Surrogate-model predictions

* ordered Hf₀.₅Zr₀.₅O₂ in #7, titanium-calcium pair (Ti_Zr–Ca_Zr), modeled as an ordered alloy: surrogate HSE06 (remark: shallow levels aren't counted) ε(0/2−) − E_v 1.26 eV
* hafnon (hafnium silicate), zirconium-zinc pair (Zr_Hf–Zn_Si): ML-estimated HSE06 (remark: shallow levels aren't counted) ε(−/2−) − E_v 1.68 eV
* 4H-silicon carbide, vanadium-for-silicon substitution next to a sulfur-for-silicon substitution: estimated HSE06 (remark: shallow levels aren't counted) acceptor ionization energy (0/−) 2.69 eV
* silicon (Si), silicon-lithium pair (Siᵢ–Li_Si): ML-HSE06 (remark: shallow levels aren't counted) ε(2+/+) − E_v 0.13 eV
* gallium nitride (GaN), sulfur-niobium pair (S_N–Nb_Ga): ML-predicted HSE06 (remark: shallow levels aren't counted) ε(3+/2+) − E_v 1.35 eV
* θ-Al2O3 in C2/m, Ga on Al's site next to interstitial Ni: ML-predicted HSE06 (remark: shallow levels aren't counted) ε(2+/+) − E_v 2.17 eV
* monoclinic zirconia, tungsten-magnesium pair (W_Zr–Mg_Zr): surrogate HSE06 (remark: shallow levels aren't counted) acceptor ionization energy (0/−) 3.4 eV
* cubic yttrium oxide in #206, vacancy-chlorine pair (V_O–Cl_O): estimated HSE06 (remark: shallow levels aren't counted) ε(−/2−) − E_v 5.61 eV
* cubic diamond (carbon), oxygen-hafnium pair (O_C–Hf_C): ML-predicted HSE06 (remark: shallow levels aren't counted) ε(+/0) − E_v 1.67 eV
* α-quartz SiO2 in P3221, interstitial Cu next to interstitial N: estimated HSE06 (remark: shallow levels aren't counted) ε(0/2−) − E_v 6.96 eV